Estimates for ideal, clean interfaces

We ran ML-r2SCAN+rVV10 on R-3m PdCoO2(01-15) on Pnma IrGe(011) and found that its work of separation is 2.39 J/m².

When TiB(210) grown on NbP(101) is calculated with ML-r2SCAN+rVV10, the work of separation is 3.57 J/m².